Estimates, from a fitted model

# ML-estimated Debye temperature Θ_D [K]
TlMn2Se2: 164
barium oxide (Ba2O): 124
Na0.9Fe0.94AsRu0.06: 278
Se5GeSb: 171
yttrium cobalt oxide (Y3Co5O12): 563
ZnLuBi: 198
intermetallic SrCu13: 323
calcium strontium nickel phosphide (Ca0.25Sr0.75Ni2P2): 367
manganese magnesium arsenide (Mn2MgAs2): 300
intermetallic Y1.9Zr0.1Ni7 (R-3m, #166): 370
cerium arsenide (Ce4As3): 229
intermetallic CdCoNi3: 326
Co0.85Nb2Se3.96O0.04: 262
Mo3Ag3Tb4P3O24: 340
CuTe3.71Ir2S0.29: 161
intermetallic Fe1.26Rh0.74 (Pm-3m, #221): 361